Estimated by a model fitted to DFT

3C-SiC, B_Si-N_i pair | ML-predicted HSE06 | equilibrium binding energy at the valence band's top 2.97 eV
bulk hexagonal BN, Ge on the B site next to an extra, interstitial Fe atom | ML-predicted HSE06 | neutral-state association energy 2.22 eV
α-quartz GeO2 in P3121, titanium on the germanium site paired with interstitial iron | surrogate HSE06 | binding energy (positive if they attract) (between neutral defects) 0.22 eV
germanium, Ga_Ge substitution paired with an I atom occupying a Ge site | ML-estimated HSE06 | binding energy, neutral complex from neutral partners 1.58 eV
diamond, 1NN complex of In occupying one C site with As at a site normally held by C | ML-predicted HSE06 | energy gain upon As_C(+1) + In_C(0) → As_C–In_C(+1) -0.63 eV
monoclinic ZrO2 in P21/c, complex of beryllium in place of one zirconium atom and a lithium atom at an interstitial site | surrogate HSE06 | binding energy (Fermi level at the host's own trapped hole's level) 0.78 eV
beta-Ga2O3 in C2/m, tantalum replacing a gallium atom next to a lithium atom at an interstitial site | ML-estimated HSE06 | binding energy (positive if they attract) (Ta_Ga(+1) + Li_i(+1) → Ta_Ga–Li_i(+2)) -0.35 eV
hexagonal La2O3 in P-3m1, nearest-neighbour configuration of the F_i defect and one Lu atom in place of a host La atom | ML-HSE06 | binding energy (positive if they attract) (Lu_La(0) + F_i(0) → Lu_La–F_i(0)) 0.2 eV
2H-AlN, Ba on Al's site next to Y on Al's site | estimated HSE06 | binding energy with the Fermi level at the valence band's top 0 eV
cuprite Cu2O, Ni_i defect in the first coordination shell of the Cu vacancy | ML-predicted HSE06 | fixed-charge binding energy for v_Cu(-1) + Ni_i(+1) → v_Cu–Ni_i(0) 2.03 eV
monoclinic HfO2, Cd_Hf substitution paired with La replacing a Hf atom | surrogate HSE06 | binding energy for E_F pinned at the conduction band's bottom -0.19 eV
HfZrO4 in Pc, Al_Zr-P_Zr pair, an ordered alloy | ML-HSE06 | binding energy with pair and constituents neutral 4.3 eV
diamond cubic Si, first-neighbour pair formed by K at an interstitial site and the As_Si substitutional defect | surrogate HSE06 | equilibrium binding energy at the valence band's top -0.39 eV
zinc-blende GaP, Ti_Ga-Be_i complex | estimated HSE06 | binding energy (positive if they attract) (Ti_Ga(0) + Be_i(+2) → Ti_Ga–Be_i(+2)) 0.38 eV
bixbyite Sc2O3, nearest-neighbor pair of Mg in place of one Sc atom and Hf substituting for Sc | estimated HSE06 | binding energy of the 0 complex 0.33 eV
bixbyite In2O3, Ti occupying one In site in the first coordination shell of the As-on-O substitution | ML-HSE06 | Fermi-level-dependent binding energy at the conduction band's bottom 0.81 eV
alpha-Al2O3 in R-3c, complex of Ni at an Al site and an extra, interstitial F atom | ML-HSE06 | binding energy (positive if they attract) (Ni_Al(0) + F_i(-1) → Ni_Al–F_i(-1)) 0.56 eV
zinc-blende GaAs, substitutional C on the As sublattice next to a Cl interstitial | ML-HSE06 | neutral-state association energy 1.62 eV
wurtzite GaN, Ca on Ga's site next to Hf on Ga's site | ML-estimated HSE06 | equilibrium binding energy at mid-gap 0.57 eV
α-quartz SiO2, Sb on Si's site next to a vacancy of O | surrogate HSE06 | binding energy for E_F pinned at the valence band's top -1.35 eV
beta-N₄Si₃ in P6₃/m, hexagonal, Y at the Si position paired with the vanadium interstitial | ML-HSE06 | association energy for neutral pair from neutral constituents (positive means attraction) 4.02 eV
antiferrodistortive STO, copper interstitial defect adjacent to a vanadium interstitial defect | estimated HSE | pair binding energy (isolated defects minus complex) for Cu_i (q = +1) + vanadium_i (q = +3) ⇌ (Cu_i-vanadium_i) (q = +4) 0.16 eV
rhombohedral perovskite LaAlO3, Na on La's site next to interstitial Li | ML-HSE06 | neutral complex dissociation energy 5.63 eV
cubic Y2O3 in Ia-3, complex of chlorine replacing an oxygen atom and a V_O vacancy | ML-predicted HSE06 | binding energy of the -2 complex 0.17 eV